# A fitted model's guesses (not calculations)

a-Se43Sb41Te16 by ML-r²SCAN+D3 (remark: a learned potential made the glass) -> formation energy -0.1 eV/atom
amorphous As30Ge12Si9S41Te8 by ML-r²SCAN+D3 (remark: a learned potential made the glass) -> formation energy -0.2 eV/atom
a-TeO2-TiO2 (molar ratio 89:11) by ML-DFT (r2SCAN) (remark: a learned potential made the glass) -> formation energy -1.6 eV/atom
a-SiO2–Sc2O3–Al2O3 (70.1 mol% SiO2, 20.8 mol% Sc2O3, 9.1 mol% Al2O3) by ML-DFT (r2SCAN) (remark: a learned potential made the glass) -> formation energy -3.2 eV/atom
amorphous Al48Si42La10 oxide by ML-DFT (r2SCAN) (remark: a learned potential made the glass) -> formation energy -3.1 eV/atom
a-SiO2-TiO2 (molar ratio 60:40) by ML-DFT (r2SCAN) (remark: a learned potential made the glass) -> formation energy -2.9 eV/atom
a-Sb53Si13As12Ge11Se11 by ML-r²SCAN+D3 (remark: a learned potential made the glass) -> formation energy 0.0 eV/atom
amorphous Si57Sr35Al8 oxide by ML-DFT (r2SCAN) (remark: a learned potential made the glass) -> formation energy -3.1 eV/atom
amorphous Al53Y27As20 oxide by ML-DFT (r2SCAN) (remark: a learned potential made the glass) -> formation energy -3.1 eV/atom
a-Y0.38Si0.35Ti0.27O0.91N0.6 by ML-DFT (r2SCAN) (remark: a learned potential made the glass) -> formation energy -2.5 eV/atom
a-Al2O3–Sc2O3–SiO2–SrO (47.2 mol% Al2O3, 12.8 mol% Sc2O3, 25.6 mol% SiO2, 14.4 mol% SrO) by ML-DFT (r2SCAN) (remark: a learned potential made the glass) -> formation energy -3.2 eV/atom
a-Se38Te29Ge17Ga16 by ML-r²SCAN+D3 (remark: a learned potential made the glass) -> formation energy -0.2 eV/atom